In0.875Al0.125P/In0.875Al0.125As heterojunction on In0.75Al0.25P(001); ML-HSE06+SOC (remark: this method failed a lab check); electron barrier from the first layer into the second -0.46 eV
BaTbSb (space group I4/mmm); ML-r²SCAN; bulk modulus 37.2 GPa
triclinic Ca2Cd5S6O7 (space group P-1), absolute temperature 300 K; ML-r²SCAN; isotopically pure lattice thermal conductivity 1.12 W/(m K)
MgF2 (110)/CuZn (110) interface; ML-r²SCAN+rVV10 (remark: this method failed a lab check); work of separation 0.48 J/m²
monoclinic Ba6Sc2Tl2Bi2Te7 (space group Cc), neutral vacant Te site (Va_Te), Te-rich; ML-r²SCAN; formation energy 3.80 eV
monoclinic PdF2·2H2O (space group C2/m); ML-HSE06; predicted band gap 3.54 eV
orthorhombic Ca2FeCu3P2O11 (space group P212121); ML-r²SCAN+U; shear modulus 45.5 GPa
tetragonal Nb3Ge2SbO12 (space group P42/mnm); ML-r²SCAN+U and HSE06; electronic permittivity 5.56
MoSb2O6 (space group P21), (101) surface; ML-r²SCAN+U+rVV10; ionization potential 6.69 eV
amorphous Zr56Mg44 oxynitride with 22% N; ML-r²SCAN with HSE06's shift (remark: a learned potential made the glass; this method failed a lab check); predicted Tauc gap 3.77 eV
La4SiTe2As2S9 (space group I4/m); ML-r²SCAN+rVV10 and PBEsol+U; electronic permittivity 8.9
tetragonal Ta2MnGa3Pt15 (space group P4/mmm); ML-r²SCAN; bulk modulus 244 GPa